Surrogate-model predictions for real and hypothetical materials (not calculations):

crystal, space group, system, method, remark, result
HfTl2ZnBr7Cl, #148, -, ML-r2SCAN+rVV10, -, me* 1.55 m_e
Fe3TePd3Se2O18, #119, -, ML-HSE06, -, ε∞ 5.55
XeF2 (110) [I4/mmm] deposited on ScAlN2 (010) [Pmc21] [wurtzite (10-10)], -, -, ML-r2SCAN+rVV10 with HSE06 band edges, -, ΔEv (XeF2 relative to ScAlN2) -1.02 eV
Hf(AlH4)4, #215, -, ML-HSE06, -, estimated VBM–CBM gap 4.86 eV
nordenskiöldine (CaSn(BO3)2), -, point defect F(O), ML-r2SCAN with HSE06 band edges, further charges may be stable, E(1+/0) - E_VBM 4.53 eV
film of Sc0.9Ti0.1O1.55 on MoSe2 monolayer, -, -, ML-r2SCAN with hybrid band edges, a learned potential made the glass; this method failed a lab check, conduction band offset (Sc0.9Ti0.1O1.55 minus MoSe2) 2.09 eV
Tb(SeO3)Cl, #62, -, ML-r2SCAN, -, ε∞ 3.13
Ba12Pd6In, #204, -, ML-r2SCAN, -, room-temperature resistivity 149 uOhm cm
spinel ZnV2O4(100), -, -, an ML model of the study of adsorption in HSE06 (starting from r2SCAN+rVV10's structures), -, E_ads of CO (HSE06) -0.61 eV
β-(AlxIn1−x)2O3 (x = 0.75)/β-Al0.75In0.5Ga0.75O3 grown on β-Ga2O3(001), -, -, an ML model of a dielectric-dependent hybrid with spin–orbit coupling, this method failed a lab check, ΔEv (β-Al1.5In0.5O3 relative to β-Al0.75In0.5Ga0.75O3) -0.38 eV
Na6Be3(BO3)4, R3c, -, ML-r2SCAN, without LO-TO splitting, highest Γ-point phonon frequency 1414 1/cm
K2AgBiCl6, Fm-3m, -, ML-HSE06, -, ε∞ 3.46
LiAl4Si9NiIr2, #186, -, ML-r2SCAN, -, K0 129 GPa
Mg9FeGe2O16, #58, -, ML-r2SCAN, -, ε∞ 3.86
non-crystalline La0.54In0.36Sn0.1Ox, -, -, ML-r2SCAN, a learned potential made the glass, total dielectric constant (electronic + ionic) 20.9
"crystalline Zr3SiC4 electrode on Al2O3, interfacial oxygen 7 nm⁻²", -, -, ML-r2SCAN, a learned potential made the glass; this method failed a lab check, "Φm,eff 4.27 eV"